Rough figures, taken from calculations and perturbed at random

monoclinic HfO2 (P21/c), vacancy left by a missing Hf atom with one W atom in place of a host Hf atom as its nearest neighbour | approximate HSE06 (remark: W_Hf–v_Hf(-4) may not be converged; W_Hf–v_Hf can rearrange into a lower defect) | -3/-4 charge-state transition energy above the VBM: 4.76 eV
3C-SiC, O replacing a C atom | approximate HSE06 | thermodynamic charge transition level (+2/+1) from the valence band: 1.95 eV